ML estimates for materials that may not exist (not calculations).

ML-r2SCAN+rVV10 with HSE06 band edges gives an antimony atom occupying a tin lattice site (Sb$_\text{Sn}$) in triclinic BaAg$_{2}$SnSeS$_{3}$ (P1) (in the growth that favours it most) (remark: further charges may be stable) a formation energy with Fermi level at valence band top (charge +1) of 0.60 eV. ML-r2SCAN with HSE06 band edges gives a palladium atom occupying a nickel lattice site (Pd$_\text{Ni}$) in trigonal MgNiO$_{2}$ (P3m1) (in the growth that favours it most) (remark: further charges may be stable) a formation energy with Fermi level at valence band top (charge +1) of -0.14 eV. ML-r2SCAN+rVV10 with HSE06 band edges gives an iron atom occupying a cadmium lattice site (Fe$_\text{Cd}$) in tetragonal MgCdRe$_{2}$Si$_{2}$As$_{6}$ (I$\bar{4}$) (in the growth that favours it most) (remark: further charges may be stable) a formation energy with Fermi level at valence band top (charge +1) of 0.87 eV. ML-r2SCAN+rVV10 with HSE06 band edges gives a neodymium atom occupying an antimony lattice site (Nd$_\text{Sb}$) in orthorhombic antimony sulfide (Pnma) (in the growth that favours it most) (remark: further charges may be stable) a formation energy with Fermi level at valence band top (charge +1) of 0.32 eV. ML-r2SCAN+rVV10 with HSE06 band edges predicts that a hydrogen interstitial defect (H$_\text{i}$) in hexagonal molybdenum ditelluride (P6$_{3}$/mmc) (in the growth that favours it most) (remark: further charges may be stable) has a formation energy with Fermi level at valence band top (charge +1) of 0.53 eV. ML-r2SCAN+rVV10 with HSE06 band edges gives an arsenic atom occupying a tellurium lattice site (As$_\text{Te}$) in tetragonal barium ditelluride (I4/mcm) (in the growth that favours it most) (remark: further charges may be stable) a formation energy with Fermi level at valence band top (charge +1) of 1.63 eV. ML-r2SCAN with HSE06 band edges predicts that F on O's site in HfSiO4 (I41/amd) (in the growth that favours it most) (remark: further charges may be stable) has a formation energy with Fermi level at valence band top (charge +1) of -3.21 eV. ML-r2SCAN+rVV10 with HSE06 band edges predicts that As on Te's site in InSiTe3 (C2/m) (in the growth that favours it most) (remark: further charges may be stable) has a formation energy with Fermi level at valence band top (charge +1) of 0.92 eV. ML-r2SCAN with HSE06 band edges predicts that F on S's site in Ca2SiS4 (Pnma) (in the growth that favours it most) (remark: further charges may be stable) has a formation energy with Fermi level at valence band top (charge +1) of -0.82 eV. ML-r2SCAN with HSE06 band edges gives a nitrogen atom occupying an oxygen lattice site (N$_\text{O}$) in rhombohedral ordered Mg$_{0.5}$Zn$_{0.5}$O (R$\bar{3}$m) (in the growth that favours it most) (remark: further charges may be stable) a formation energy with Fermi level at valence band top (charge +1) of 1.74 eV. ML-r2SCAN with HSE06 band edges gives Cu on Nb's site in Cu3NbSe2O2 (Cmm2) (in the growth that favours it most) (remark: further charges may be stable) a formation energy with Fermi level at valence band top (charge +1) of 1.42 eV. ML-r2SCAN with HSE06 band edges gives Fe on Ba's site in Ba4Sb6O19 (I23) (in the growth that favours it most) (remark: further charges may be stable) a formation energy with Fermi level at valence band top (charge +1) of 0.60 eV. ML-r2SCAN with HSE06 band edges gives an antimony atom occupying a silicon lattice site (Sb$_\text{Si}$) in tetragonal MnAlSi (I4mm) (in the growth that favours it most) (remark: further charges may be stable) a formation energy with Fermi level at valence band top (charge +1) of 1.43 eV. ML-r2SCAN with HSE06 band edges predicts that Ba on Hf's site in Ba5Hf2W2O15 (P-3m1) (in the growth that favours it most) (remark: further charges may be stable) has a formation energy with Fermi level at valence band top (charge +1) of 4.24 eV. ML-r2SCAN+rVV10 with HSE06 band edges gives Se vacancy in AgAlSe2 (I-42d) (in the growth that favours it most) (remark: further charges may be stable) a formation energy with Fermi level at valence band top (charge +1) of 1.88 eV. ML-r2SCAN with HSE06 band edges gives a hydrogen interstitial defect (H$_\text{i}$) in orthorhombic SrAg$_{2}$SiSe$_{4}$ (I222) (in the growth that favours it most) (remark: further charges may be stable) a formation energy with Fermi level at valence band top (charge +1) of 1.86 eV.